Estimates, from a fitted model

Columns: ML-estimated nanoindentation hardness [gigapascals]; ML-estimated volume per atom [Å³]; ML-estimated Debye temperature Θ_D [kelvins]; ML-estimated temperature of fusion [K]
rubidium tetrachloropalladate(II) (Rb2PdCl4), 0.75 32 163 753
MgSiN2Yb0.018Gd0.002O0.03, 17 10.8 864 2148
AgTe4Al, 1.7 30 182 909